Values estimated by a neural network (not simulated directly)

crystal; symmetry; functional; plasma frequency [eV]
tetragonal YMg2Pt2; I4/mmm, No. 139; ML-r2SCAN; 5.3
triclinic P4InRh; P-1, No. 2; ML-r2SCAN; 1.5
tetragonal CuGa4; I4/mmm, No. 139; ML-r2SCAN; 8.6
orthorhombic Ce2CuB2; Immm, No. 71; ML-r2SCAN; 2.9
rhombohedral Zr2ScIn2Ga3Fe; R-3m, No. 166; ML-r2SCAN; 2.3
YIn4Ga3CuRh9; Cmmm; ML-r2SCAN; 3.6
tetragonal TiNi5Zn4; P4/mmm, No. 123; ML-r2SCAN; 4.6
orthorhombic TbCr6Ge6; Amm2, No. 38; ML-r2SCAN; 1.5